| Crystal | Method | Result |
|---|---|---|
| rhombohedral Sr2NBr(0001)/SiO2(100) (P4_32_12) heterointerface | ML-r²SCAN+rVV10 with HSE06 band edges | VBO (Sr2NBr relative to SiO2) 3.98 eV |
| SiC(110) (F-43m)/orthorhombic Cs2Se3(110) heterointerface | ML-r²SCAN+rVV10 with HSE06 band edges | VBO (SiC relative to Cs2Se3) -0.90 eV |
| I4/mmm Th2N2Te(103) on P-3m1 CaMg2Bi2(0001) | ML-r²SCAN+rVV10 with HSE06 band edges | VBO (Th2N2Te relative to CaMg2Bi2) -1.42 eV |
| cubic SrF2(110)/cubic GeTe(100) heterointerface | ML-r²SCAN+rVV10 with HSE06 band edges | VBO (SrF2 relative to GeTe) -5.17 eV |
| rhombohedral Ba2NF(10-14)/α-B6O(01-12) heterointerface | ML-r²SCAN+rVV10 with HSE06 band edges | VBO (Ba2NF relative to B6O) 0.52 eV |
| tetragonal Cu2CdSiTe4(110)/cubic Rb2S(110) heterointerface | ML-r²SCAN+rVV10 with HSE06 band edges | VBO (Cu2CdSiTe4 relative to Rb2S) 0.82 eV |
| trigonal BaMg2As2(0001)/trigonal SrZn2As2(10-11) heterointerface | ML-r²SCAN+rVV10 with HSE06 band edges | VBO (BaMg2As2 relative to SrZn2As2) -0.65 eV |
| trigonal CaSb2O6(11-20)/tetragonal K2HgO2(001) heterointerface | ML-r²SCAN+rVV10 with HSE06 band edges | VBO (CaSb2O6 relative to K2HgO2) -2.96 eV |
| orthorhombic ScAlN2(110) [wurtzite (10-10)]/orthorhombic BaZnF4(010) heterointerface | ML-r²SCAN+rVV10 with HSE06 band edges | VBO (ScAlN2 relative to BaZnF4) 4.49 eV |
| cubic SrSe(100)/rhombohedral SrCN2(01-12) heterointerface | ML-r²SCAN+rVV10 with HSE06 band edges | VBO (SrSe relative to SrCN2) 0.81 eV |
| Ima2 Sr2In2O5(100) on P-3m1 La2O2Se(01-11) | ML-r²SCAN+rVV10 with HSE06 band edges | VBO (Sr2In2O5 relative to La2O2Se) -0.02 eV |
| tetragonal BaTiO3(110)/tetragonal BaCu2O2(001) heterointerface | ML-r²SCAN+rVV10 with HSE06 band edges | VBO (BaTiO3 relative to BaCu2O2) -2.02 eV |
| cubic SiGe(110)/orthorhombic RuGa2(111) heterointerface | ML-r²SCAN+rVV10 with HSE06 band edges | VBO (SiGe relative to RuGa2) -0.43 eV |
| monoclinic Y2SiO5(10-1)/paraelectric BaAl2O4(0001) heterointerface | ML-r²SCAN+rVV10 with HSE06 band edges | VBO (Y2SiO5 relative to BaAl2O4) 0.08 eV |
| R-3m RbLaO2(0001) on P63/mmc MoTe2(0001) | ML-r²SCAN+rVV10 with HSE06 band edges | VBO (RbLaO2 relative to MoTe2) 0.25 eV |
| Fd-3m Ge(111) on F-43m InP(111)A, fit 4 | ML-r²SCAN+rVV10 with HSE06 band edges | VBO (Ge relative to InP) 0.86 eV |
| R-3m RbLuSe2(10-11) on P63/mmc MoS2(0001) | ML-r²SCAN+rVV10 with HSE06 band edges | VBO (RbLuSe2 relative to MoS2) 0.51 eV |
| tetragonal ZrO2(101)/orthorhombic SrCaSi(001) heterointerface | ML-r²SCAN+rVV10 with HSE06 band edges | VBO (ZrO2 relative to SrCaSi) -4.50 eV |
| cubic GaSb(100)/orthorhombic SrN6(011) heterointerface | ML-r²SCAN+rVV10 with HSE06 band edges | VBO (GaSb relative to SrN6) 3.33 eV |
| monoclinic HfSe3(10-1)/tetragonal CuBSe2(110) heterointerface | ML-r²SCAN+rVV10 with HSE06 band edges | VBO (HfSe3 relative to CuBSe2) 0.29 eV |
| tetragonal PbTiO3(100)/cubic Na2Se(111) heterointerface | ML-r²SCAN+rVV10 with HSE06 band edges | VBO (PbTiO3 relative to Na2Se) -0.89 eV |
| P42/mnm MgSb2O6(100) on P2/c InTaO4(11-1) | ML-r²SCAN+rVV10 with HSE06 band edges | VBO (MgSb2O6 relative to InTaO4) -0.56 eV |
| zinc-blende AlSb(100)/tetragonal SrHfO3(110) heterointerface | ML-r²SCAN+rVV10 with HSE06 band edges | VBO (AlSb relative to SrHfO3) 3.93 eV |
| c-BN(110)/orthorhombic CaB2O4(001) heterointerface | ML-r²SCAN+rVV10 with HSE06 band edges | VBO (BN relative to CaB2O4) 1.32 eV |